CsH₆IrMn [P3m1], at a temperature of 300 K
functional: ML-DFT (r2SCAN)
κ_lat without phonon-isotope scattering: 2.41 W/(m K)

Ba₃O₉Tc₂(0001) slab [R3̄m]
functional: ML-DFT (r2SCAN)
specific surface energy: 0.42 J/m^2

a-SiYBOxNy (Si:Y:B = 55:25:20, O:N = 52:48)
functional: ML-DFT (r2SCAN)
remark: a learned potential made the glass
ε(0): 9.8

Hf₂P₆Ti₉Zr(001) slab [I4mm]
functional: ML-DFT (PBEsol)
work function φ: 3.16 eV

hexagonal Ta₂GaC (0001)/cubic HoNiSb (110) interface
functional: ML-r2SCAN+rVV10 with HSE06 band edges
remark: this method failed a lab check; 4f levels left out
φ_Bn: 0.06 eV

Ba₃Sr₃Zn₂ [Pnma]
functional: ML-DFT (r2SCAN)
G-modulus: 7.2 GPa

a-Zn₀.₅₄Te₀.₃₄Nb₀.₁₂O₁.₅₂
functional: ML-r2SCAN+rVV10
remark: a learned potential made the glass
Young modulus: 63 GPa

fenaksite (FeKNaO₁₀Si₄)
functional: ML-r2SCAN+U
remark: without LO-TO splitting
highest Γ-point phonon frequency: 1139 1/cm

C₁₆H₁₄IN₅(010) slab [P2₁]
functional: ML-DFT (r2SCAN)
specific surface energy: 0.03 J/m^2

Ga₃MnNa₃O₈ [R3̄m], interchange of one Ga atom and one Na atom, charge: 0
functional: ML-r2SCAN+U
formation energy of a pair of neighbouring anti-site defects: 2.30 eV

As₃Be₂PSi₂ [C2], N at the P position
functional: ML-hybrid DFT (HSE06)
remark: further charges may be stable
trap level E_t − E_v (0/+1): 0.01 eV

a-Ta₀.₇₆La₀.₁₆Al₀.₀₈O₂.₂₆
functional: ML-r2SCAN+rVV10
remark: a learned potential made the glass
mass per unit volume: 7.22 g/cm3

NaPd₅Si₂ [Immm]
functional: ML-DFT (r2SCAN)
G-modulus: 44.8 GPa

amorphous W₀.₆₈Pb₀.₁₂Zr₀.₁₂Cu₀.₀₈ alloy
functional: ML-DFT (r2SCAN)
remark: a learned potential made the glass; the modulus is about 15% above a fully relaxed glass's
Young modulus: 130 GPa

Co₆GaY₁₂ [Im3̄]
functional: ML-DFT (r2SCAN)
G-modulus: 30.3 GPa

Ce₃Pd₄Si₄ [P4̄m2]
functional: ML-DFT (r2SCAN)
ħω_p: 2.32 eV